# A fitted model's guesses (not simulated directly)

With ML-r2SCAN+U, we obtain for the (0 0 1) surface of AgMoF6 (space group #2) (from the bulk band edges) an ionization energy of 7.00 eV.